Pm3̄m Ca₃SnO(100)/Fm3̄m PbS(100) heterostructure by ML-r2SCAN+rVV10 with HSE06 band edges -> valence band discontinuity ΔEv (positive if higher in the film) 1.73 eV
Pnnm CaCl₂(100)/Pm3̄m SrZrO₃(110) heterostructure by ML-r2SCAN+rVV10 with HSE06 band edges -> valence band discontinuity ΔEv (positive if higher in the film) -0.46 eV